Estimates for ideal, clean interfaces

ML-predicted r2SCAN+rVV10 run on ZrSi2(021)/Ti2O(10-10) interface finished: work of separation = 3.9 J/m²
ML-predicted r2SCAN+rVV10 run on cubic NbN(100)/LiGa(111) interface finished: work of separation = 1.3 J/m²
ML-predicted r2SCAN+rVV10 run on Fm-3m VN(100) on P63/mmc Pt2Si3(0001) finished: work of separation = 1.6 J/m²
ML-predicted r2SCAN+rVV10 run on HfIr3(100)/MoN(10-10) interface finished: work of separation = 5.1 J/m²
ML-predicted r2SCAN+rVV10 run on Y5Si3(0001)/In(101) interface finished: work of separation = 2.1 J/m²
ML-predicted r2SCAN+rVV10 run on BaGeF6(10-10)/SiO2(110) (I-42d) interface finished: work of separation = 1.1 J/m²
ML-predicted r2SCAN+rVV10 run on I4/mmm La2O2Te(102) on Pnma SrCaSn(001) finished: work of separation = 0.7 J/m²
ML-predicted r2SCAN+rVV10 run on I4/mcm Mo5Si3(100) on Fm-3m HgPo(100) finished: work of separation = 2.8 J/m²
ML-predicted r2SCAN+rVV10 run on PrScO3(100)/Sb2S3(100) interface finished: work of separation = 0.7 J/m²
ML-predicted r2SCAN+rVV10 run on RhSi(100)/PtCoO2(11-20) interface finished: work of separation = 2.4 J/m²
ML-predicted r2SCAN+rVV10 run on Au(111)/MgNb2O6(100) interface (remark: this method failed a lab check: work of separation) finished: work of separation = 0.7 J/m²
ML-predicted r2SCAN+rVV10 run on Ti3Se4(10-10)/Cu6Sn5(100) interface finished: work of separation = 1.3 J/m²